Machine-learning estimates, not calculations

PbClF (001) [P4/nmm] grown on CsF (100) [Fm-3m] by ML-r²SCAN+rVV10 -> ideal work of separation (W_sep) 0.24 J m⁻²
GeTe (11-20) [R3m] grown on CuCrO₂ (1-102) [R-3m] by ML-r²SCAN+rVV10 -> ideal work of separation (W_sep) 0.84 J m⁻²
ZnGa₂Se₄ (100) [I-4] grown on KAlF₄ (001) [P4/mbm] by ML-r²SCAN+rVV10 -> ideal work of separation (W_sep) 0.09 J m⁻²
Sr (111) on tugarinovite-structured WO₂ (111) by ML-r²SCAN+rVV10 (remark: this method has passed no lab check, and failed one on pairs that react) -> separation work 1.8 J m⁻²
RuO₂ (110) [P4₂/mnm] grown on CuInTe₂ (001) [I-42d] by ML-r²SCAN+rVV10 (remark: this method failed a lab check: work of separation) -> ideal work of separation (W_sep) 1.15 J m⁻²
P6/mmm CoSn(20-21) on Pm-3n V3Sn(100) by ML-r²SCAN+rVV10 -> ideal work of separation (W_sep) 3.19 J m⁻²
TaSb₂ (001) [C2/m] grown on Sn (101) [I4₁/amd] by ML-r²SCAN+rVV10 -> ideal work of separation (W_sep) 1.92 J m⁻²
Cu₃Au (100) [Pm-3m] grown on MnPd (001) [P4/mmm] by ML-r²SCAN+rVV10 -> ideal work of separation (W_sep) 3.16 J m⁻²
Nb₄O₅ (101) [P4₂/nmc] grown on In (101) [I4/mmm] by ML-r²SCAN+rVV10 -> ideal work of separation (W_sep) 1.48 J m⁻²
C (0001) [P6₃/mmc] grown on VTc (110) [Pm-3m] by ML-r²SCAN+rVV10 -> ideal work of separation (W_sep) 0.95 J m⁻²
IrGe (101) [Pnma] grown on TiSb₂ (101) [I4/mcm] by ML-r²SCAN+rVV10 -> ideal work of separation (W_sep) 2.08 J m⁻²
Pm-3m TbMg(111) on Pnma PbBr2(001) by ML-r²SCAN+rVV10 (remark: this method failed a lab check: work of separation) -> ideal work of separation (W_sep) 2.02 J m⁻²